# Surrogate-model predictions for real and hypothetical materials (not first-principles results)

Calculations on a vacancy on the oxygen sublattice in CdO8Ta2Zr in #3 with ML-DD-RSH-CAM (remark: further charges may be stable) yield an E(+1/0) - E_VBM of 4.6 eV.
Calculations on an interstitial hydrogen atom in PtS in #84 with ML-DFT-HSE06 (remark: further charges may be stable) yield an E(+1/0) - E_VBM of 1.2 eV.
Calculations on antisite cadmium on the tellurium sublattice in Cd3MgTe4 in #215 with ML-r2SCAN+rVV10 with HSE06 band edges (remark: further charges may be stable) yield an E(+1/0) - E_VBM of 1.2 eV.
Calculations on an interstitial hydrogen atom in Ca3O6W in #148 with ML-r2SCAN with HSE06 band edges (remark: further charges may be stable) yield an E(+1/0) - E_VBM of 3.7 eV.
Calculations on antisite zinc on the antimony sublattice in Sb2Sr2Zn in #72 with ML-DFT-HSE06 (remark: further charges may be stable) yield an E(+1/0) - E_VBM of 0.5 eV.
With ML-DFT-HSE06, we obtain for Ga on Ag's site in AgGaCr4S8 in F-43m (remark: further charges may be stable) an E(+1/0) - E_VBM of 1.4 eV.
Calculations on Be vacancy in BeGeN2 in Pna21 with ML-DFT-HSE06 (remark: further charges may be stable) yield an E(+1/0) - E_VBM of 0.9 eV.
Calculations on chlorine substituting for oxygen in Li2O2 in #189 with ML-r2SCAN with HSE06 band edges (remark: further charges may be stable) yield an E(+1/0) - E_VBM of 1.1 eV.